{"formula": "rhombohedral Sr6In5N", "sg": "R-3c", "case": "Sr–In antisite pair, charge: 0", "xc": "ML-r²SCAN", "formation energy of a close antisite pair [eV]": 2.09}
{"formula": "cubic MgZrRhIn", "sg": "F-43m", "xc": "ML-r²SCAN", "estimated E_gap [eV]": 0.71}
{"formula": "GeSi7", "sg": "P-43m", "case": "Gd on Ge's site", "xc": "ML-r²SCAN with HSE06 band edges", "remark": "further charges may be stable; 4f levels left out", "(0/+) level relative to the valence band maximum [eV]": 0.10}
{"formula": "tetragonal Sr4SbAs", "sg": "P4/mmm", "xc": "ML-r²SCAN+rVV10", "estimated E_gap [eV]": 0.00}
{"formula": "orthorhombic LiCaP", "sg": "Pnma", "xc": "ML-r²SCAN", "static dielectric constant κ": 15.7}
{"formula": "Cu3SbBr2", "sg": "P4/mmm", "case": "(110) surface", "xc": "ML-r²SCAN+rVV10", "electron work function [eV]": 4.85}
{"formula": "Ni4Be", "sg": "Cmmm", "case": "(131) surface", "xc": "ML-r²SCAN", "surface energy σ [J/m²]": 2.34}
{"formula": "orthorhombic BaPtHf2", "sg": "Cmcm", "xc": "ML-r²SCAN", "heat of formation [eV per atom]": -0.48}
{"formula": "amorphous Se34As15S43Te8", "xc": "ML-r²SCAN+D3", "remark": "a learned potential made the glass", "ΔEf [eV per atom]": 0.05}
{"formula": "Ti3Al(10-10) [P63/mmc] deposited on Ag2O3(010) [Fdd2]", "xc": "ML-r²SCAN+rVV10 with HSE06 band edges", "remark": "this method failed a lab check", "n-SBH [eV]": 0.29}
{"formula": "InP0.25As0.75–Ga0.6875Al0.3125Sb heterointerface, coherently strained to (110)-oriented GaSb", "xc": "ML-HSE06 + SOC", "remark": "this method failed a lab check", "CBM of Al0.3125Ga0.6875Sb relative to InAs0.75P0.25 [eV]": 1.15}
{"formula": "Zr3Ag10AuF26", "sg": "Fmm2", "xc": "ML-r²SCAN", "estimated E_gap [eV]": 0.10}